Estimates, from a fitted model

# ML-estimated ionization energy [eV]; ML-estimated shear modulus [GPa]
Ni$_{3}$Ge$_{5}$Te$_{2}$S$_{9}$, 5.84, 20.8
Mg$_{10}$SnAs$_{6}$P$_{2}$, 4.85, 31.8
Ca$_{4}$AlCN$_{5}$ (P2$_{1}$/c, #14), 3.36, 41.7
BaAgTeF, 4.52, 20.9
SBr$_{4}$, 6.71, 4.77
Sr$_{2}$LiSI$_{3}$N$_{2}$ (Fd-3m, #227), 5.16, 13.0
Na$_{2}$BrCl, 7.65, 13.0
SbBr3Cl8, 7.94, 4.23
Sr0.4Cd0.6O, 5.66, 50
BaZn2As0.02P1.98, 4.66, 33.7
K$_{3}$Rb$_{4}$Te$_{2}$I$_{15}$, 5.81, 5.0
TaAlZn$_{2}$N$_{4}$, 6.27, 74
BeHg$_{5}$Te$_{4}$Se$_{2}$, 5.59, 16.1
CuSe$_{2}$O$_{7}$ (P-1, #2), 8.82, 16.5
TeF$_{2}$ (Pnma, #62), 7.09, 14.0
MgGeP2, 5.72, 32.9